non-crystalline silicon tantalum magnesium oxynitride (Si₀.₇₃Ta₀.₁₆Mg₀.₁₁O₁.₆₆₂N₀.₂₀₅)
functional: an ML model of a learned potential
density (d): 3.3 g/cm3